Machine-learning estimates, not calculations

{"compound": "CsCl-type NdCd(110)/cubic ScAs(100) stack", "method": "surrogate r²SCAN+rVV10", "ideal work of separation (W_sep) [J m-2]": 1.5}